These notes report only estimates from a machine-learned model of what the named methods would give, not calculations or measurements. Some random noise has been added.

Result for the Pd2Si/Ge(111) interface with C at a site normally held by Ge (remark: an idealized interface), surrogate r2SCAN level, solute segregation energy (energy with the dopant at its preferred interface site less that with it in the semiconductor): -0.6 eV.
The surrogate r2SCAN value of the interface segregation energy (lowest-energy interface site minus semiconductor bulk site) for the N interstitial at the plane of contact between TiGe2 and Si(111) (remark: an idealized interface) is -1.9 eV.
Our surrogate r2SCAN estimate of the interfacial segregation energy (energy at the preferred interface site, taking the semiconductor interior as zero) for the CaSi (CrB type)/Si(110) heterointerface hosting a single Mn interstitial (remark: an idealized interface) is -1.01 eV.
Density functional theory with surrogate r2SCAN puts the segregation energy (energy change on moving the dopant from inside the semiconductor to its most stable interface site) for a single C atom replacing Si located at the SiGe(001)/IrSi boundary (remark: an idealized interface) at about 0.09 eV.
Here the segregation energy for a substitutional Be atom at the buried interface of Au2Ga (relaxed from COD 1510410)-covered Si(001) (remark: an idealized interface) is given by surrogate r2SCAN as -1.29 eV.
[surrogate r2SCAN] The segregation energy (dopant energy at the best interface site minus that inside the semiconductor) for the F_i defect sitting between the amorphous In0.8Nb0.2O1.7 film and the Si(001) surface (remark: an idealized interface; a learned potential made the glass) is -2.7 eV.
Turning to B at a site normally held by Si at the interface of Nb (bcc) on Si(110) (remark: an idealized interface), the surrogate r2SCAN bulk-to-interface transfer energy (dopant energy at the best interface site minus that in the semiconductor) amounts to about -1.54 eV.
This section concerns an extra Cu atom between lattice sites in the interfacial region of V/Ge(001) (remark: an idealized interface), whose interfacial dopant segregation energy in surrogate r2SCAN is -2.0 eV.
In the surrogate r2SCAN description of one Hf atom in an interstitial position at an interface site in the V4As3/Si(111) stack (remark: an idealized interface), the bulk-to-interface transfer energy (dopant energy at the best interface site minus that in the semiconductor) is -2.2 eV.
We consider a single Cl interstitial in the interfacial region of CuS2/Si(110) (remark: an idealized interface), for which the surrogate r2SCAN interfacial dopant segregation energy is -3.59 eV.
Our surrogate r2SCAN estimate of the bulk-to-interface segregation energy for an interface between Be5Au and Si(001) containing Al occupying one Si site (remark: an idealized interface) is -1.3 eV.
The segregation energy (negative when the best interface site is more stable than a site inside the semiconductor) obtained with surrogate r2SCAN for the Li_i defect at the interface that Ge(001) forms with Ni2B (relaxed from COD 1511265) (remark: an idealized interface) is -1.1 eV.
The surrogate r2SCAN data give the dopant segregation energy (best interface site relative to the semiconductor interior, negative if the interface is preferred) for the N_i defect at the boundary between Si(111) and a film of CrGe (remark: an idealized interface) as -2.1 eV.
